Crystal; Symmetry; Functional; E_form [eV/atom]
Sr₂HCl₂F; P4/nmm, tetragonal; ML-r²SCAN; -2.73
sodium cadmium bismuth telluride (NaCdBi₂Te₂); P3, trigonal; ML-r²SCAN; -0.42